Approximate values from a learned model (not first-principles results).

With ML-r2SCAN+rVV10, we obtain for amorphous In27S73 (remark: a learned potential made the glass) a gravimetric density of 3.6 g/cm^3.
Calculations on glassy germanium-silicon-selenium (14 at.% Ge, 8 at.% Si and 78 at.% Se) with ML-r2SCAN+rVV10 (remark: a learned potential made the glass) yield a gravimetric density of 3.9 g/cm^3.
Calculations on glassy Hf35.3B4.5Mg1.2O19.4N39.5 with ML-r2SCAN+rVV10 (remark: a learned potential made the glass) yield a gravimetric density of 9.5 g/cm^3.
With ML-r2SCAN+rVV10, we obtain for glassy Ga21.5In9.2Sn7.7O61.5 (remark: a learned potential made the glass) a gravimetric density of 6.0 g/cm^3.
Calculations on amorphous Al47Si27Hf26 oxynitride with 28% N with ML-r2SCAN+rVV10 (remark: a learned potential made the glass) yield a gravimetric density of 5.0 g/cm^3.
With ML-r2SCAN+rVV10, we obtain for glassy In18.6Si17.9O63.6 (remark: a learned potential made the glass) a gravimetric density of 4.6 g/cm^3.
Calculations on glassy zirconium-sulfur (37 at.% Zr and 63 at.% S) with ML-r2SCAN+rVV10 (remark: a learned potential made the glass) yield a gravimetric density of 4.5 g/cm^3.
Calculations on amorphous Fe77Co13B6Hf4 with ML-r²SCAN (remark: a learned potential made the glass) yield a gravimetric density of 8.2 g/cm^3.
Calculations on amorphous Si58Al36Ti6 oxide with ML-r2SCAN+rVV10 (remark: a learned potential made the glass) yield a gravimetric density of 2.5 g/cm^3.
Calculations on glassy Hf24.6Ta4.7Sc4O66.8 with ML-r2SCAN+rVV10 (remark: a learned potential made the glass) yield a gravimetric density of 8.8 g/cm^3.
With ML-r2SCAN+rVV10, we obtain for glassy antimony-tellurium-selenium (4 at.% Sb, 36 at.% Te and 60 at.% Se) (remark: a learned potential made the glass) a gravimetric density of 5.0 g/cm^3.
With ML-r2SCAN+rVV10, we obtain for glassy calcium-tellurium-selenium (9 at.% Ca, 18 at.% Te and 73 at.% Se) (remark: a learned potential made the glass) a gravimetric density of 4.6 g/cm^3.
Calculations on glassy gallium-antimony-tellurium (12 at.% Ga, 47 at.% Sb and 41 at.% Te) with ML-r2SCAN+rVV10 (remark: a learned potential made the glass) yield a gravimetric density of 5.8 g/cm^3.
With ML-r2SCAN+rVV10, we obtain for amorphous As13Ge19Te68 (remark: a learned potential made the glass) a gravimetric density of 5.4 g/cm^3.
With ML-r²SCAN, we obtain for amorphous Hf91La9 (remark: a learned potential made the glass) a gravimetric density of 12.7 g/cm^3.
Calculations on glassy tin-silicon-tellurium-sulfur (15 at.% Sn, 16 at.% Si, 47 at.% Te and 22 at.% S) with ML-r2SCAN+rVV10 (remark: a learned potential made the glass) yield a gravimetric density of 4.5 g/cm^3.